Task: estimate the ML-r²SCAN result for LiNiTi in F-43m, No. 216.
Answer: E_f -0.09 eV/atom

Q: What does ML-OFR2 give for Co5Al7NbTi10 in R-3m, No. 166?
A: The E_f is -0.43 eV/atom.